Surrogate-model predictions

{"formula": "I-4 Ni3P(100) on Pm-3n Nb3Ge(110)", "xc": "ML-estimated r²SCAN+rVV10", "interfacial work of separation [J/m^2]": 4.7}
{"formula": "rhenium(0001)–vanadium disilicide (112̄1) interface", "xc": "ML-estimated r²SCAN+rVV10", "remark": "this method has passed no lab check, and failed one on pairs that react", "interfacial work of separation [J/m^2]": 4.5}
{"formula": "SrN₂O₆(100)/thulium oxyiodide (001) junction", "xc": "ML-estimated r²SCAN+rVV10", "interfacial work of separation [J/m^2]": 0.2}
{"formula": "Sr(001) on Li-ended LiAlO2(101) (γ-LiAlO2 structure)", "xc": "ML-estimated r²SCAN+rVV10", "remark": "this method failed a lab check: a work of adhesion's change between two substrates", "interfacial work of separation [J/m^2]": 0.7}
{"formula": "technetium(101̄1)/aluminum nitride (112̄0) junction", "xc": "ML-estimated r²SCAN+rVV10", "remark": "this method failed a lab check: work of separation", "interfacial work of separation [J/m^2]": 2.7}
{"formula": "Ir₃Si₄(100)/calcium hydride (001) junction", "xc": "ML-estimated r²SCAN+rVV10", "remark": "this method failed a lab check: work of separation", "interfacial work of separation [J/m^2]": 2.4}
{"formula": "P4/mbm Ta3B2(110) on P41212 SiO2(101)", "xc": "ML-estimated r²SCAN+rVV10", "remark": "this method failed a lab check: work of separation", "interfacial work of separation [J/m^2]": 2.7}
{"formula": "CuZn(110)–iridium oxide (100) interface", "xc": "ML-estimated r²SCAN+rVV10", "remark": "this method has passed no lab check, and failed one on pairs that react", "interfacial work of separation [J/m^2]": 2.7}
{"formula": "P63/mmc Mg(10-10) on R-3 CaSnF6(11-20)", "xc": "ML-estimated r²SCAN+rVV10", "remark": "this method failed a lab check: work of separation", "interfacial work of separation [J/m^2]": 2.4}
{"formula": "YGa₂(101̄1)/xenon(100) junction", "xc": "ML-estimated r²SCAN+rVV10", "remark": "this method failed a lab check: work of separation", "interfacial work of separation [J/m^2]": 0.2}
{"formula": "tantalum triselenide (101̄)/nickel antimonide (0001) junction", "xc": "ML-estimated r²SCAN+rVV10", "interfacial work of separation [J/m^2]": 1.3}
{"formula": "lanthanum(111)–lithium tantalate (112̄0) interface", "xc": "ML-estimated r²SCAN+rVV10", "remark": "this method failed a lab check: a work of adhesion's change between two substrates", "interfacial work of separation [J/m^2]": 1.8}
{"formula": "MgAg(110)/lithium selenide (110) junction", "xc": "ML-estimated r²SCAN+rVV10", "remark": "this method failed a lab check: work of separation", "interfacial work of separation [J/m^2]": 0.7}
{"formula": "Ti₅Se₄(100)/thorium dioxide (110) junction", "xc": "ML-estimated r²SCAN+rVV10", "remark": "this method failed a lab check: work of separation", "interfacial work of separation [J/m^2]": 0.7}
{"formula": "C2/m TiO(001) on Fm-3m Rh(111)", "xc": "ML-estimated r²SCAN+rVV10", "interfacial work of separation [J/m^2]": 3.8}
{"formula": "lithium(110)–niobium disilicide (112̄1) interface", "xc": "ML-estimated r²SCAN+rVV10", "remark": "this method has passed no lab check, and failed one on pairs that react", "interfacial work of separation [J/m^2]": 2.2}
{"formula": "TbHg(110)/scandium digermanide (010) junction", "xc": "ML-estimated r²SCAN+rVV10", "interfacial work of separation [J/m^2]": 2.2}
{"formula": "VNi₃(001)/potassium bismuth sulfide (112̄0) junction", "xc": "ML-estimated r²SCAN+rVV10", "remark": "this method failed a lab check: work of separation", "interfacial work of separation [J/m^2]": 2}
{"formula": "ditungsten boride (101)/titanium hydride (101) junction", "xc": "ML-estimated r²SCAN+rVV10", "interfacial work of separation [J/m^2]": 3.8}
{"formula": "titanium aluminide (101)–C49-structured titanium disilicide (010) interface", "xc": "ML-estimated r²SCAN+rVV10", "remark": "this method has passed no lab check, and failed one on pairs that react", "interfacial work of separation [J/m^2]": 3.7}
{"formula": "P4/mmm MnAl(001) on P63/mmc Re(0001)", "xc": "ML-estimated r²SCAN+rVV10", "interfacial work of separation [J/m^2]": 4.6}
{"formula": "Pm-3m HoRh(110) on Pnma LaYO3(001)", "xc": "ML-estimated r²SCAN+rVV10", "remark": "this method failed a lab check: work of separation", "interfacial work of separation [J/m^2]": 2}
{"formula": "HfRu(110)/Mo₂GaC(0001) junction", "xc": "ML-estimated r²SCAN+rVV10", "interfacial work of separation [J/m^2]": 5.3}
{"formula": "molybdenum(110)/cadmium telluride (110) junction", "xc": "ML-estimated r²SCAN+rVV10", "remark": "this method failed a lab check: work of separation", "interfacial work of separation [J/m^2]": 1.8}